| compound | method | remark | electron barrier [eV] |
|---|---|---|---|
| amorphous P$_{0.9}$Hf$_{0.1}$O$_{2.45}$/ML MoSe$_2$ heterojunction | ML-r²SCAN with hybrid band edges | a learned potential made the glass; this method failed a lab check | 2.28 |
| amorphous InTaO4 on 4H-SiC | ML-r²SCAN with hybrid band edges | a learned potential made the glass; this method failed a lab check | -0.61 |
| amorphous Al$_{0.9}$Sn$_{0.1}$O$_{1.55}$/Ga$_2$AsP heterojunction | ML-r²SCAN with hybrid band edges | a learned potential made the glass; this method failed a lab check | 0.88 |
| amorphous Ge$_{0.8}$Ga$_{0.2}$O$_{1.9}$/4H-SiC heterojunction | ML-r²SCAN with hybrid band edges | a learned potential made the glass; this method failed a lab check | -0.16 |
| amorphous P$_{0.6}$Ta$_{0.4}$O$_{2.5}$/4H-SiC heterojunction | ML-r²SCAN with hybrid band edges | a learned potential made the glass; this method failed a lab check | 1.96 |
| amorphous Be$_{0.4}$Pb$_{0.6}$O/GaN heterojunction | ML-r²SCAN with hybrid band edges | a learned potential made the glass; this method failed a lab check | 0.29 |
| amorphous Ge$_{0.8}$Al$_{0.2}$O$_{1.9}$/Si heterojunction | ML-r²SCAN with hybrid band edges | a learned potential made the glass; this method failed a lab check | 0.69 |
| amorphous Ti0.7Y0.3O1.85 on 4H-SiC | ML-r²SCAN with hybrid band edges | a learned potential made the glass; this method failed a lab check | -0.37 |
| amorphous Hf$_{0.6}$Sm$_{0.4}$O$_{1.8}$/4H-SiC heterojunction | ML-r²SCAN with hybrid band edges | a learned potential made the glass; this method failed a lab check; 4f levels left out | 0.50 |
| amorphous Ga$_{0.5}$Si$_{0.5}$O$_{1.07}$N$_{0.46}$/3C-SiC heterojunction | ML-r²SCAN with hybrid band edges | a learned potential made the glass; this method failed a lab check | 1.52 |
| amorphous Ba$_{0.7}$Al$_{0.3}$O$_{1.15}$/GaN heterojunction | ML-r²SCAN with hybrid band edges | a learned potential made the glass; this method failed a lab check | 1.42 |
| amorphous Si0.9In0.1O1.95 on monolayer WSe2 | ML-r²SCAN with hybrid band edges | a learned potential made the glass; this method failed a lab check | 1.25 |